According to ML-DFT-r2SCAN, Rb3PO3S [R3c, no. 161] has an IR intensity summed over all modes of 3148 km/mol. At the ML-PBEsol+U level, sodium nickel trifluoride (NaNiF3) [I4/mcm, no. 140] shows an IR intensity summed over all modes of 955 km/mol. According to ML-DFT-r2SCAN, Mg2Ga2TeSeN2 [Pca21, no. 29] has an IR intensity summed over all modes of 4779 km/mol. At the ML-DFT-r2SCAN level, CuZn2ScS4 [I-42m, no. 121] shows an IR intensity summed over all modes of 2660 km/mol. According to ML-DFT-r2SCAN, RbMg2F5 [C2, no. 5] has an IR intensity summed over all modes of 1854 km/mol. At the ML-r2SCAN+U and HSE06 level, Fe5CoSi2O13 [C2/m, no. 12] shows an IR intensity summed over all modes of 20018 km/mol. At the ML-DFT-r2SCAN level, ScY5N6 [C2/m, no. 12] shows an IR intensity summed over all modes of 27078 km/mol. According to ML-DFT-r2SCAN, Sr3Al6Se8S4 [Cccm, no. 66] has an IR intensity summed over all modes of 6175 km/mol. According to ML-r2SCAN+U and HSE06, NiSnO3 [C2/c] has an IR intensity summed over all modes of 3060 km/mol. At the ML-DFT-r2SCAN level, CaCoTaO5 [C2/c, no. 15] shows an IR intensity summed over all modes of 11193 km/mol. At the ML-r2SCAN+U and PBEsol+U level, K5U2CuCl15 [I-4] shows an IR intensity summed over all modes of 3376 km/mol. According to ML-DFT-r2SCAN, LiC2O3N2H3 [P21/m, no. 11] has an IR intensity summed over all modes of 10290 km/mol. At the ML-DFT-r2SCAN level, Al2O2(TeO3) [P-1, no. 2] shows an IR intensity summed over all modes of 6745 km/mol. According to ML-DFT-r2SCAN, Ca3MgSnC2O9 [C2/m, no. 12] has an IR intensity summed over all modes of 13705 km/mol. At the ML-r2SCAN and HSE06 level, BaMn3RuF11 [P63] shows an IR intensity summed over all modes of 4423 km/mol. According to ML-r2SCAN and HSE06, K6Cr6CuNi2O24 [C2/m, no. 12] has an IR intensity summed over all modes of 20574 km/mol.